Approximate values from a learned model for materials that may not exist (not first-principles results).

## LaGa0.25Y0.75O3/SrSnO3 on SrHfO3(001)
an ML model of a dielectric-dependent hybrid + SOC results
remark: this method failed a lab check
conduction band lineup (SrSnO3 measured from LaGa0.25Y0.75O3): -3.01 eV

## SrxPb1−xZrO3 (x = 0.5)/BiScO3 heterojunction, (001) orientation, at the in-plane lattice constant of LaScO3
an ML model of a dielectric-dependent hybrid + SOC results
remark: this method failed a lab check
conduction band lineup (BiScO3 measured from Sr0.5Pb0.5ZrO3): -0.87 eV

## Ca0.5Pb0.5Zr0.5Hf0.5O3/AgTaxSb1−xO3 (x = 0.25) heterojunction, (001) orientation, at the in-plane lattice constant of PbZr0.5Hf0.5O3
an ML model of a dielectric-dependent hybrid + SOC results
remark: this method failed a lab check
conduction band lineup (AgTa0.25Sb0.75O3 measured from Ca0.5Pb0.5Zr0.5Hf0.5O3): -3.07 eV

## AgTaO3/SrZrO3 heterojunction, (001) orientation, at the in-plane lattice constant of BaHf0.25Ti0.75O3
an ML model of a dielectric-dependent hybrid + SOC results
remark: this method failed a lab check
conduction band lineup (SrZrO3 measured from AgTaO3): 1.68 eV

## BaHfxGe1−xO3 (x = 0.5)/LaScO3 heterojunction, (001) orientation, at the in-plane lattice constant of K0.5Ag0.5TaO3
an ML model of a dielectric-dependent hybrid + SOC results
remark: this method failed a lab check
conduction band lineup (LaScO3 measured from BaHf0.5Ge0.5O3): 0.14 eV

## AgNbO3/PbTiO3 on SrTiO3(001)
an ML model of a dielectric-dependent hybrid + SOC results
remark: this method failed a lab check
conduction band lineup (PbTiO3 measured from AgNbO3): 0.46 eV

## β-Al0.5In0.25Ga1.25O3/β-Al1.5Ga0.5O3 on β-AlGaO3(−201)
an ML model of a dielectric-dependent hybrid + SOC results
remark: this method failed a lab check
conduction band lineup (β-Al1.5Ga0.5O3 measured from β-Al0.5In0.25Ga1.25O3): 1.04 eV

## KxNa1−xNbO3 (x = 0.5)/K0.5Ag0.5Ta0.25Nb0.75O3 heterojunction, (001) orientation, at the in-plane lattice constant of KTaO3
an ML model of a dielectric-dependent hybrid + SOC results
remark: this method failed a lab check
conduction band lineup (K0.5Ag0.5Ta0.25Nb0.75O3 measured from K0.5Na0.5NbO3): 0.05 eV

## KTaxNb1−xO3 (x = 0.75)/SrSnO3 heterojunction, (001) orientation, at the in-plane lattice constant of NaTa0.5Sb0.5O3
an ML model of a dielectric-dependent hybrid + SOC results
remark: this method failed a lab check
conduction band lineup (SrSnO3 measured from KTa0.75Nb0.25O3): 0.77 eV

## BaTi0.75Ge0.25O3/PbHf0.5Ge0.5O3 on KTaO3(001)
an ML model of a dielectric-dependent hybrid + SOC results
remark: this method failed a lab check
conduction band lineup (PbHf0.5Ge0.5O3 measured from BaTi0.75Ge0.25O3): 0.48 eV

## SrxCa1−xHfO3 (x = 0.5)/KTaO3 heterojunction, (001) orientation, at the in-plane lattice constant of SrTiO3
an ML model of a dielectric-dependent hybrid + SOC results
remark: this method failed a lab check
conduction band lineup (KTaO3 measured from Sr0.5Ca0.5HfO3): -2.55 eV

## SrxPb1−xSnO3 (x = 0.5)/SrZrO3 heterojunction, (001) orientation, at the in-plane lattice constant of Sr0.5Pb0.5HfO3
an ML model of a dielectric-dependent hybrid + SOC results
remark: this method failed a lab check
conduction band lineup (SrZrO3 measured from Sr0.5Pb0.5SnO3): 1.80 eV

## β-Al0.5In0.25Ga1.25O3/β-AlxIn1−xGaO3 (x = 0.75) heterojunction, (010) orientation, at the in-plane lattice constant of β-Al0.5Ga1.5O3
an ML model of a dielectric-dependent hybrid + SOC results
remark: this method failed a lab check
conduction band lineup (β-Al0.75In0.25GaO3 measured from β-Al0.5In0.25Ga1.25O3): 0.30 eV

## β-Al0.75In0.5Ga0.75O3/β-Ga2O3 on β-Al0.5In0.25Ga1.25O3(010)
an ML model of a dielectric-dependent hybrid + SOC results
remark: this method failed a lab check
conduction band lineup (β-Ga2O3 measured from β-Al0.75In0.5Ga0.75O3): 0.01 eV

## SrZrO3/BaSnO3 on KTaO3(001)
an ML model of a dielectric-dependent hybrid + SOC results
remark: this method failed a lab check
conduction band lineup (BaSnO3 measured from SrZrO3): -2.46 eV

## β-Y1.25In0.5Lu0.25O3/β-Al0.25In0.25Ga1.5O3 heterojunction, (001) orientation, at the in-plane lattice constant of β-In0.25Ga1.75O3
an ML model of a dielectric-dependent hybrid + SOC results
remark: this method failed a lab check
conduction band lineup (β-Al0.25In0.25Ga1.5O3 measured from β-Y1.25In0.5Lu0.25O3): -1.33 eV

## NaSbO3/PbZr0.75Sn0.25O3 on K0.5Na0.5Ta0.25Nb0.75O3(001)
an ML model of a dielectric-dependent hybrid + SOC results
remark: this method failed a lab check
conduction band lineup (PbZr0.75Sn0.25O3 measured from NaSbO3): 1.54 eV

## BiGaO3/LaxBi1−xGaO3 (x = 0.5) heterojunction, (001) orientation, at the in-plane lattice constant of Ba0.5Ca0.5ZrO3
an ML model of a dielectric-dependent hybrid + SOC results
remark: this method failed a lab check
conduction band lineup (La0.5Bi0.5GaO3 measured from BiGaO3): 0.80 eV

## CaZrO3/CaxPb1−xSnO3 (x = 0.5) heterojunction, (001) orientation, at the in-plane lattice constant of KNbO3
an ML model of a dielectric-dependent hybrid + SOC results
remark: this method failed a lab check
conduction band lineup (Ca0.5Pb0.5SnO3 measured from CaZrO3): -1.59 eV

## β-Al1.25In0.25Ga0.5O3/β-Al1.25In0.5Ga0.25O3 heterojunction, (−201) orientation, at the in-plane lattice constant of β-AlGaO3
an ML model of a dielectric-dependent hybrid + SOC results
remark: this method failed a lab check
conduction band lineup (β-Al1.25In0.5Ga0.25O3 measured from β-Al1.25In0.25Ga0.5O3): -0.20 eV

## KTaxNb1−xO3 (x = 0.75)/KNbO3 heterojunction, (001) orientation, at the in-plane lattice constant of SrHf0.5Ge0.5O3
an ML model of a dielectric-dependent hybrid + SOC results
remark: this method failed a lab check
conduction band lineup (KNbO3 measured from KTa0.75Nb0.25O3): -0.43 eV

## KxAg1−xNbO3 (x = 0.5)/KTaO3 heterojunction, (001) orientation, at the in-plane lattice constant of PbSn0.75Ti0.25O3
an ML model of a dielectric-dependent hybrid + SOC results
remark: this method failed a lab check
conduction band lineup (KTaO3 measured from K0.5Ag0.5NbO3): 0.57 eV

## KTa0.5Nb0.5O3/NaTa0.5Sb0.5O3 on KNbO3(001)
an ML model of a dielectric-dependent hybrid + SOC results
remark: this method failed a lab check
conduction band lineup (NaTa0.5Sb0.5O3 measured from KTa0.5Nb0.5O3): 1.08 eV

## β-(InxGa1−x)2O3 (x = 0.125)/β-(AlxGa1−x)2O3 (x = 0.375) heterojunction, (−201) orientation, at the in-plane lattice constant of β-Al1.25In0.5Ga0.25O3
an ML model of a dielectric-dependent hybrid + SOC results
remark: this method failed a lab check
conduction band lineup (β-Al0.75Ga1.25O3 measured from β-In0.25Ga1.75O3): 0.57 eV